{"compound": "Pd1 Si1 Y1", "space_group": "#62", "method": "ML-r2SCAN", "mean interband ε″ (800–2500 nm)": 21.6}
{"compound": "Ag5 Al7", "space_group": "#6", "method": "ML-r2SCAN", "mean interband ε″ (800–2500 nm)": 74.3}
{"compound": "Co3 Cr2 Ga1 Nb2 Ru6", "space_group": "#63", "method": "ML-r2SCAN", "mean interband ε″ (800–2500 nm)": 54.4}
{"compound": "Al1 Mg1", "space_group": "#63", "method": "ML-r2SCAN", "mean interband ε″ (800–2500 nm)": 54.6}
{"compound": "Ni1 P2 Rh1 Sr1", "space_group": "#166", "method": "ML-r2SCAN", "mean interband ε″ (800–2500 nm)": 22.6}
{"compound": "Co1 Ga6 Ni5", "space_group": "#65", "method": "ML-r2SCAN", "mean interband ε″ (800–2500 nm)": 12.0}
{"compound": "Ga10 La4 Y3 Zn4 Zr1", "space_group": "#164", "method": "ML-r2SCAN", "mean interband ε″ (800–2500 nm)": 40.6}
{"compound": "Lu1 Pt2 Si2", "space_group": "#129", "method": "ML-r2SCAN", "mean interband ε″ (800–2500 nm)": 21.8}
{"compound": "Cu1 Ge2", "space_group": "#58", "method": "ML-r2SCAN", "mean interband ε″ (800–2500 nm)": 33.5}
{"compound": "Au3 Ho4", "space_group": "#227", "method": "ML-r2SCAN", "mean interband ε″ (800–2500 nm)": 41.7}
{"compound": "La4MnB8OsRu8", "space_group": "Fmmm", "method": "ML-r2SCAN", "mean interband ε″ (800–2500 nm)": 29.8}
{"compound": "Ca4 In2 Mg5", "space_group": "#10", "method": "ML-r2SCAN", "mean interband ε″ (800–2500 nm)": 39.0}
{"compound": "La3 Rh1 Zn1", "space_group": "#11", "method": "ML-r2SCAN", "mean interband ε″ (800–2500 nm)": 48.0}
{"compound": "Nb1 Pt1 Ta1", "space_group": "#42", "method": "ML-r2SCAN", "mean interband ε″ (800–2500 nm)": 41.4}
{"compound": "Mg3Ni9Mo6Ru2Rh2", "space_group": "F222", "method": "ML-r2SCAN", "mean interband ε″ (800–2500 nm)": 59.4}
{"compound": "Ag1 Al1 Y1", "space_group": "#44", "method": "ML-r2SCAN", "mean interband ε″ (800–2500 nm)": 35.9}